ML-r2SCAN+rVV10 shifted to the HSE06 gap gives N24H10In10Hg in No. 148 a Δn(589 nm) of 0.063.

ML-r2SCAN+rVV10 shifted to the HSE06 gap gives RuO(NO3)2 in No. 12 a Δn(589 nm) of 1.10.

ML-r2SCAN+rVV10 shifted to the HSE06 gap gives SbBr3Cl8 in No. 2 a Δn(589 nm) of 0.44.

ML-r2SCAN+U shifted to the HSE06 gap predicts that Ba2MnTiO6 in No. 14 has a Δn(589 nm) of 0.025.

ML-r2SCAN shifted to the HSE06 gap gives Ba3Li4Cd3Ag2F24 in Pna21 a Δn(589 nm) of 0.196.

ML-r2SCAN+rVV10 shifted to the HSE06 gap gives C4H3N3O4Zn in No. 29 a Δn(589 nm) of 0.33.

ML-r2SCAN+U+rVV10 shifted to the HSE06 gap predicts that RbTlMnBr4 in P21/m has a Δn(589 nm) of 0.053.

ML-r2SCAN+U shifted to the HSE06 gap gives Na2MoTiO4 in Imm2 a Δn(589 nm) of 1.02.

ML-r2SCAN+rVV10 shifted to the HSE06 gap predicts that C9H9ClO3 in No. 4 has a Δn(589 nm) of 0.27.

ML-r2SCAN shifted to the HSE06 gap gives YCd2O2(AsO4) in No. 63 a Δn(589 nm) of 0.049.

ML-r2SCAN shifted to the HSE06 gap predicts that Cs2K4U3F24 in No. 20 has a Δn(589 nm) of 0.0187.

ML-r2SCAN+rVV10 shifted to the HSE06 gap predicts that C12H16SrN12O16Rb2 in No. 12 has a Δn(589 nm) of 0.29.